Properties predicted by machine learning for possibly hypothetical materials (not simulated directly)

Compound	Symmetry	Method	Phonon cut-off frequency ν_max [cm⁻¹]
LiSr2ReO6 (lithium strontium rhenium oxide)	#87	ML-r2SCAN	838